Surrogate-model predictions

R-3c GaF3(01-12) on R-3c LaAlO3(0001) | ML-r2SCAN+rVV10 | work of separation per unit area 1.3 J m-2